Estimates for ideal, clean interfaces

Task: estimate the estimated r2SCAN+rVV10 result for the tetragonal ZnF2(110)/cubic YNiSb(110) interface.
Answer: work of separation W_sep 1.15 J/m^2

Q: What does estimated r2SCAN+rVV10 give for P63/mmc AuSn(10-10) on Pmmn Cu3Ge(100)?
A: The work of separation W_sep is 1.57 J/m^2.

Task: estimate the estimated r2SCAN+rVV10 result for the cubic Al(111)/cubic TiTc(111) interface.
Answer: work of separation W_sep 4.29 J/m^2

Q: What does estimated r2SCAN+rVV10 give for the cubic Au(110)/hexagonal ThNi2(0001) interface?
A: The work of separation W_sep is 3.12 J/m^2.